Estimated by a model fitted to DFT

* IrGe₄(0001)/MgB₂(0001): estimated r2SCAN+rVV10 interfacial work of separation 3.3 J m⁻²
* Pm-3m ScF3(110) on Pm-3m BaSnO3(110): estimated r2SCAN+rVV10 interfacial work of separation 2.3 J m⁻²
* ScNi₂(111)/V₃B₂(100): estimated r2SCAN+rVV10 interfacial work of separation 4.9 J m⁻²
* Pd₂₀Te₇(112̄0)/Nd₂O₃(0001): estimated r2SCAN+rVV10 (remark: this method failed a lab check: work of separation) interfacial work of separation 1.1 J m⁻²
* MgTiO₃(101̄4) covered by CuPd(110): estimated r2SCAN+rVV10 (remark: this method failed a lab check: a work of adhesion's change between two substrates) interfacial work of separation 1.1 J m⁻²
* FeSe₂(010)/Ba₃P₂O₈(0001): estimated r2SCAN+rVV10 interfacial work of separation 0.3 J m⁻²
* P-62m Pd2Si(10-10) on Pm-3m TmMg(100): estimated r2SCAN+rVV10 interfacial work of separation 3.5 J m⁻²
* Ni₅Ge₃(110)/NiSi(001): estimated r2SCAN+rVV10 interfacial work of separation 3.4 J m⁻²
* Pd(110)/PdGa(110): estimated r2SCAN+rVV10 interfacial work of separation 4.2 J m⁻²
* YScO₃(100)/Cu₂WS₄(001): estimated r2SCAN+rVV10 interfacial work of separation 0.4 J m⁻²
* Bi₂O₃(1̄01) covered by Mg(0001): estimated r2SCAN+rVV10 (remark: this method failed a lab check: a work of adhesion's change between two substrates) interfacial work of separation 1.1 J m⁻²
* RuAl(110) on InTaO4(−111) (wolframite structure): estimated r2SCAN+rVV10 (remark: this method failed a lab check: a work of adhesion's change between two substrates) interfacial work of separation 1.7 J m⁻²
* ScAl₃(110)/PbF₂(110): estimated r2SCAN+rVV10 (remark: this method failed a lab check: work of separation) interfacial work of separation 1.7 J m⁻²
* Co₂Si(001)/Pm(0001): estimated r2SCAN+rVV10 interfacial work of separation 3.4 J m⁻²
* I4/mcm Ir3Si(101) on Fm-3m Co(111): estimated r2SCAN+rVV10 interfacial work of separation 4.4 J m⁻²
* I4/mmm NbPd3(001) on I41/amd Sn(100): estimated r2SCAN+rVV10 interfacial work of separation 3 J m⁻²
* P6/mmm YGa2(10-11) on R-3m SmSI(0001): estimated r2SCAN+rVV10 (remark: this method failed a lab check: work of separation) interfacial work of separation 0.5 J m⁻²
* Sc(0001) on NbN(110) (rock salt structure): estimated r2SCAN+rVV10 (remark: this method has passed no lab check, and failed one on pairs that react) interfacial work of separation 4.2 J m⁻²
* RbMnF₃(100)/ZnCr₂O₄(100): estimated r2SCAN+rVV10 interfacial work of separation 1.4 J m⁻²
* Fdd2 Sr3As4(010) on Pnma MoO3(100): estimated r2SCAN+rVV10 interfacial work of separation 1.1 J m⁻²
* Lu₂WO₆(001)/ZrSe₃(001): estimated r2SCAN+rVV10 interfacial work of separation 0.4 J m⁻²
* Pt₂Ge(101̄0)/cubic PbTiO₃(110): estimated r2SCAN+rVV10 (remark: this method failed a lab check: work of separation) interfacial work of separation 1.2 J m⁻²
* Li₃PO₄(010) covered by AgMg(110): estimated r2SCAN+rVV10 (remark: this method failed a lab check: a work of adhesion's change between two substrates) interfacial work of separation 0.5 J m⁻²
* GaSb(111)A/MgI₂(0001): estimated r2SCAN+rVV10 interfacial work of separation 0.2 J m⁻²